1. intermetallic Fe3MoAl2 in Pmmm: ML-DFT (r2SCAN) largest principal value of ω_p 3.07 eV
2. MgSb10Ir12O in Cmmm: ML-DFT (r2SCAN) interband part of Im ε(ω) at a photon energy of 0.75 eV 31.6
3. intermetallic HfNaMnFe in P4mm: ML-DFT (r2SCAN) MFA critical temperature T_c 1223 K
4. CaRuZn2Sn in Imm2: ML-DFT (r2SCAN) interband part of Im ε(ω) at a photon energy of 1.25 eV 21.5
5. Ba2Mg3Si3Ni9As4Pt in Cm: ML-DFT (r2SCAN) lowest plasmon energy 14.7 eV
6. SbSc2As3 in P-3m1: ML-DFT (r2SCAN) interband part of Im ε(ω) at a photon energy of 1 eV 17.8
7. GaPbClO6 in P312: ML-r2SCAN shifted to the HSE06 gap absorption coefficient at 589 nm from direct transitions 0.0 per μm
8. CoSe2F5 in P-1: ML-r2SCAN+U+rVV10 shifted to the HSE06 gap refractive index at 589 nm 2.00